Estimated by a model fitted to DFT

beta-Ga2O3 (space group C2/m), Fe_Ga-Cl_i pair
functional: ML-predicted HSE06
remark: shallow levels aren't counted
energy of the -1/-2 transition above the valence band top: 4.09 eV

wurtzite GaN, Ge at a Ga site next to a Fe interstitial
functional: ML-predicted HSE06
defect-pair binding energy for Ge_Ga(+1) + Fe_i(0) → Ge_Ga–Fe_i(+1): 0.02 eV

θ-Al2O3, Hf on Al's site next to interstitial Fe
functional: ML-estimated HSE06
remark: shallow levels aren't counted
transition level above valence band (+2/+1): 3.46 eV

h-BN, vacant N site beside Ba on the B site
functional: ML-HSE06
binding energy of the -1 complex: 4.39 eV